Estimated by a model fitted to DFT

ML-r²SCAN+rVV10 predicts that P6/mmm ZrB2(0001) on I4/mmm Y2BiO2(001) has a work of separation of 3.8 J/m².